Estimates, from a fitted model

# ML-estimated shear modulus G [gigapascals]
Ba0.09Zn0.91O = 42
KYb2Cl7 = 11
Gd0.92Y0.08Ag0.98 = 26
Hf4B23 = 110
Ru0.1Pt0.9 = 73
Nd0.98La0.02 = 16
LaFeNi (No. 225) = 22
BaPdSb = 22